In place of calculations or measurements, all entries below give a machine-learned model's estimate of what the named method would yield. Some random noise has been added.

Property: defect-pair binding energy (all species neutral, positive for attraction); system: a defect pair in Si (Fd-3m) with Ca at a site normally held by Si next to an interstitial H atom; surrogate HSE06 value: about 2.2 eV.
Note on the vanadium interstitial added to a complex of one vacancy and four Mg on adjoining lattice sites in germanium: capture energy (drop in energy on adding one neutral interstitial to the neutral cluster) with surrogate HSE06 is 2.40 eV.
With the surrogate HSE06 functional, the binding energy of the added interstitial for Si containing W at an interstitial site attached to the Te3V complex (remark: all defects neutral) works out to about 1.3 eV.
For the separation energy per unit area (after relaxation, impurity kept on the side that minimizes the energy) of N-ended ε-Fe2N-type Ta2N(11-21) coated with Ca(111), with a sheet density of 2.9e14 Cr atoms per cm² at the boundary (remark: this method has passed no lab check, and failed one on pairs that react), surrogate r2SCAN+rVV10 yields 2.1 J/m2.
In the case of interstitial Cr next to a single Ge vacancy in SiGe, the association energy (energy released on pairing, with all species neutral) from surrogate HSE06 is 2.9 eV.
Going by surrogate r2SCAN, the relaxed interfacial work of separation for Pt(111) deposited over O at a coverage of 0.19 ML on Ga2O3(100) (β-gallia structure) (remark: not checked against measurements) should be 0.2 J/m².
Evaluating the solute segregation energy (energy with the dopant at its preferred interface site less that with it in the semiconductor) for Bi on a host lattice site placed at the Pd2B (relaxed from COD 1511294)-on-Si(001) interface (remark: an idealized interface) with surrogate r2SCAN gives about -0.96 eV.
What does surrogate r2SCAN give for the work of separation (relaxed separated slabs minus the joined interface, per unit area, with the impurity on its preferred side) of NiAl(110) in contact with WSi-ended W5Si3-type W5Si3(110) across an interface containing Cr at a dose of 9.0e14 cm^-2 (remark: not checked against measurements)? 2.9 J/m2.
The surrogate r2SCAN+rVV10 result for the impurity-modified work of separation of a film of Nb(110) on B-ended CuAl2-type Ta2B(001) with O impurities at 3.0e14 cm⁻² at the interface (remark: this method has passed no lab check, and failed one on pairs that react) is 4.5 J/m2.
Method: surrogate r2SCAN; property: best-site segregation energy; structure: amorphous ScTaO4 on SiGe(001) with In on the Si sublattice at the interface (remark: an idealized interface; a learned potential made the glass); value: -0.17 eV.
For a system consisting of an extra C atom between lattice sites at the junction of TaRh3 (relaxed from COD 1537859) and Si(110) (remark: an idealized interface), the surrogate r2SCAN bulk-to-interface segregation energy is about -2.5 eV.
For the vacancy-centred Ge2V cluster in silicon with the Pt interstitial attached (remark: all defects neutral), the interstitial trapping energy at the surrogate HSE06 level of theory is 4.61 eV.
For the incremental binding energy (separate cluster and interstitial minus the combined complex, all neutral) of a cluster of two Al substituted next to a vacancy in silicon with Cu at an interstitial site attached, surrogate HSE06 yields 2.73 eV.
Surrogate r2SCAN | a substitutional Si atom where RhSi meets Ge(110) (remark: an idealized interface) | segregation energy per atom (most stable interface position minus a position inside the semiconductor) | -0.55 eV
For reference, the surrogate HSE06 pair dissociation energy (energy needed to split the neutral pair into isolated neutral defects) for the nearest-neighbour pair of one Bi atom in place of a host Ge atom and Mg on a host lattice site in germanium is 1.8 eV.
At the surrogate HSE06 level, the defect-pair binding energy for one Al atom in an interstitial position paired with the Mn_i defect at nearest-neighbour distance in Si3N4 (remark: all defects neutral) is 2.03 eV.
Surrogate r2SCAN predicts the work of separation for the Cu(111)/rock salt-type ZrC(001) interface with Cl at an areal density of 9.0 nm^-2 (remark: not checked against measurements) to be about 0.8 J/m2.
